These calculated values have been blurred a little, so none is exact

When C on O's site next to Ti on Hf's site in HfZrO4 (space group Pc) (an ordered alloy) is calculated with approximate hybrid DFT (HSE06) (remark: the host may rearrange around C_O–Ti_Hf(+6); C_O–Ti_Hf(+6) may not be converged; the host may rearrange around C_O–Ti_Hf(+4)), the transition level above valence band (+6/+4) is 2.3 eV. We ran approximate hybrid DFT (HSE06) on the Sr–Lu complex (Sr_{Hf}–Lu_{Hf}) in monoclinic hafnia (space group No. 14) (remark: the host may rearrange around Lu_Hf–Sr_Hf(-1)) and found that its transition level above valence band (-1/-3) is 1.39 eV. We ran approximate hybrid DFT (HSE06) on the F–B complex (F_{O}–B_{Si}) in alpha-quartz silicon dioxide (remark: B_Si–F_O(-2) has rearranged away from the named sites) and found that its transition level above valence band (0/-2) is 7.31 eV.